Machine-learning estimates, not calculations

anatase titanium dioxide, manganese interstitial defect complexed with tin incorporated on the titanium sublattice
functional: surrogate HSE06
binding energy (energy released on pairing) for neutral pair from neutral constituents: 0.02 eV

α-quartz silica in P3_221, silicon vacancy complexed with magnesium incorporated on the silicon sublattice
functional: ML-predicted HSE06
binding energy (energy released on pairing) for (Mg_Si–V_Si)^{0} formed from Mg_Si^{0} + V_Si^{0}: 3.58 eV